ML-DD-RSH-CAM with spin-orbit coupling gives Au2AlP3S12 (space group P-42m) a predicted band gap of 2.72 eV.
ML-DFT-r2SCAN predicts that rhombohedral HfMg2SiO6 (space group R3m, no. 160) has an optical permittivity ε_opt of 3.49.
ML-r²SCAN+rVV10 predicts that tetragonal CuGaSe2 (110) with a B1 LiF (100) overlayer (remark: this method failed a lab check) has a W_sep of 0.20 J m-2.
ML-DFT-HSE06 predicts that amorphous Al50Si44Sr6 oxynitride with 27% N (remark: a learned potential made the glass) has a predicted bandgap energy with band tails included of 4.40 eV.
ML-DFT-r2SCAN gives orthorhombic BaIn7Sn5 (space group Imm2, no. 44) a bare plasma frequency ωpl of 4.59 eV.
ML-r²SCAN+U and HSE06 predicts that rhombohedral NiMn2SnO6 (space group R3, no. 146) has an optical permittivity ε_opt of 6.47.
ML-r²SCAN+rVV10 gives monoclinic Y2RhSi2 (space group C2/m, no. 12) a B0 of 112 GPa.
ML-RPBE gives orthorhombic WMo3N4(113) surface (space group Cmc2_1, no. 36) an adsorption energy of CO calculated with the RPBE functional of -1.66 eV.
ML-r²SCANh gives monoclinic RePO5 (space group C2/c, no. 15) a predicted band gap of 1.04 eV.
ML-DFT-r2SCAN predicts that Zr4Co3 (space group P4/mmm) has a shear modulus μ of 60 GPa.
ML-r²SCAN+rVV10 predicts that orthorhombic germanium disulfide (space group Cmc2_1, no. 36) (remark: without LO-TO splitting) has a top zone-centre optical mode of 466 cm⁻¹.
ML-r²SCAN+rVV10 gives monoclinic LaYIn2Se4 (space group P2/m, no. 10) a formation energy from the elements of -1.52 eV per atom.
ML-r²SCAN+rVV10 gives amorphous Hf90La10 oxynitride with 32% N (remark: a learned potential made the glass) a volumetric mass density of 9.49 g/cm^3.
ML-r²SCAN+rVV10 predicts that amorphous Te-Se-Ge (35 at.% Se and 12 at.% Ge, balance Te) (remark: a learned potential made the glass) has an E_form of 0.02 eV per atom.
ML-r²SCAN+rVV10 predicts that monoclinic PbC10N2H8Br2 (space group C2/m, no. 12) has a formation energy from the elements of -0.12 eV per atom.
ML-DFT-r2SCAN predicts that rhombohedral Zr6V5Mo9Ru2 (space group R-3m, no. 166) has a bare plasma frequency ωpl of 3.54 eV.
ML-DFT-r2SCAN predicts that the (031) surface of ScAlTiO5 (space group Pnma) has a specific surface energy of 1.14 J m-2.
ML-r²SCAN+rVV10 predicts that the (001) surface of HgReI6 (space group C2) has a specific surface energy of 0.14 J m-2.
ML-r²SCAN+U predicts that orthorhombic CaV2O(AsO4)2 (space group Pnma, no. 62) (remark: without LO-TO splitting) has a top zone-centre optical mode of 976 cm⁻¹.
ML-r²SCAN with HSE06's shift gives amorphous B55As33Al12 oxide (remark: a learned potential made the glass; this method failed a lab check) a predicted optical gap E_opt from Tauc extrapolation of 5.65 eV.
ML-HSE06+D3 gives rhombohedral AlSiTe3 (space group R-3, no. 148) a formation energy from the elements of -0.32 eV per atom.
ML-DFT-r2SCAN predicts that ScAl2V3O12 (space group P2/m) has a static dielectric constant κ of 15.0.
ML-r²SCAN+D3 gives amorphous Se-S-Si-Ge-Sb (24 at.% S, 17 at.% Si, 13 at.% Ge and 10 at.% Sb, balance Se) (remark: a learned potential made the glass) a predicted electronic band gap ignoring tail states of 1.97 eV.
ML-r²SCAN+rVV10 with HSE06 band edges gives a hydrogen interstitial defect in orthorhombic Rb2AgNbS4 (space group Fddd, no. 70) (at the allowed chemical potentials that minimize its formation energy) (remark: further charges may be stable) a formation energy ΔEf with the Fermi level at the center of the bandgap of 1.85 eV.
ML-r²SCAN+rVV10 predicts that the (31-1) surface of K2Li2PuS4 (space group C2/m) has a specific surface energy of 0.48 J m-2.
ML-DFT-r2SCAN gives monoclinic Ca2Pu2O7(11-1) surface (space group C2/c, no. 15) a specific surface energy of 0.84 J m-2.
ML-DFT-r2SCAN predicts that PtCuPd4 (space group C2/m) has a formation energy from the elements of -0.03 eV per atom.
ML-r²SCAN with HSE06 band edges predicts that a ZrNi2Si2/ZnSe (110) stack (remark: this method failed a lab check) has a Schottky barrier height for electrons of 0.89 eV.
ML-DFT-HSE06 predicts that amorphous Si54Ta36Li10 oxynitride with 27% N (remark: a learned potential made the glass) has a predicted bandgap energy with band tails included of 3.48 eV.
ML-HSEsol predicts that triclinic SrSi7P10 (space group P1, no. 1) has a static dielectric constant κ of 16.2.
ML-r²SCAN+U gives hexagonal CoAlO3 (space group P6_3cm, no. 185) (300 K) a lattice thermal conductivity without isotope scattering of 56 W/(m·K).
ML-r²SCAN+rVV10 gives face-centered cubic Au (100) with an orthorhombic YSi (001) overlayer (remark: this method failed a lab check) a W_sep of 2.64 J m-2.